Machine-learning estimates for real and hypothetical materials (not calculations):

| crystal | method | remark | electron barrier [eV] |
|---|---|---|---|
| SrP(10-10) (P-62m) contacted by WB2(0001) (P6_3/mmc) | ML-r2SCAN+rVV10 with HSE06 band edges | this method failed a lab check | 0.3 |
| CdF2(110) (Fm-3m) contacted by ZrTe3(101) (P2_1/m), fit 2 | ML-r2SCAN+rVV10 with HSE06 band edges | this method failed a lab check | 0.9 |